Estimated by a model fitted to DFT

Task: estimate the ML-r2SCAN+rVV10 result for Sr2PdO3(001) with a Cu3Al(021) overlayer (remark: this method failed a lab check: work of separation).
Answer: work of interfacial separation 1.6 J/m²

Task: estimate the ML-r2SCAN+rVV10 result for Pm-3m YMg(100) on Pnnm PtGe2(110).
Answer: work of interfacial separation 3.3 J/m²

Task: estimate the ML-r2SCAN+rVV10 result for ZrTe(10-11) with a Hf2Si(101) overlayer.
Answer: work of interfacial separation 2.7 J/m²

Q: What does ML-r2SCAN+rVV10 give for the Ir(001)–B-terminated VB2(0001) interface (remark: this method has passed no lab check, and failed one on pairs that react)?
A: The work of separation (WoS) is 5.2 J/m².

Task: estimate the ML-r2SCAN+rVV10 result for SrIn2P2(0001) with a Mo2B(211) overlayer (remark: this method failed a lab check: work of separation).
Answer: work of interfacial separation 2.3 J/m²

Task: estimate the ML-r2SCAN+rVV10 result for Ca2V2O7(100) with a TaMoN(001) overlayer (remark: this method failed a lab check: work of separation).
Answer: work of interfacial separation 2.1 J/m²

Task: estimate the ML-r2SCAN+rVV10 result for Ca2Ge(100) with a TiSi2(010) [Cmcm] overlayer (remark: this method failed a lab check: work of separation).
Answer: work of interfacial separation 1.3 J/m²

Task: estimate the ML-r2SCAN+rVV10 result for Fm-3m YSb(100) on I41/amd CaCrO4(110) (remark: this method failed a lab check: work of separation).
Answer: work of interfacial separation 0.9 J/m²

Q: What does ML-r2SCAN+rVV10 give for SrS(100) with a V5Si3(100) overlayer (remark: this method failed a lab check: work of separation)?
A: The work of interfacial separation is 1.4 J/m².

Q: What does ML-r2SCAN+rVV10 give for C2/m Hf2Te(100) on Fm-3m Cs2TeCl6(110) (remark: this method failed a lab check: work of separation)?
A: The work of interfacial separation is 1.1 J/m².

Task: estimate the ML-r2SCAN+rVV10 result for LaOS(111) with a CaO2H2(0001) overlayer.
Answer: work of interfacial separation 0.6 J/m²

Q: What does ML-r2SCAN+rVV10 give for Pnnm CuSe2(010) on Pm-3m Fe4N(100)?
A: The work of interfacial separation is 3.4 J/m².